Estimates for ideal, clean interfaces

KNdS₂ (0001) [R3̄m] deposited on GaSb (111)B [F4̄3m] by surrogate r2SCAN+rVV10 -> work of separation 0.53 J/m²